Estimated by a model fitted to DFT

ML-predicted hybrid DFT (HSE06) gives the (W_Hf–Beᵢ) defect complex in baddeleyite-type HfO₂ a binding energy of the complex for neutral pair from neutral constituents (positive if bound) of 0.47 eV.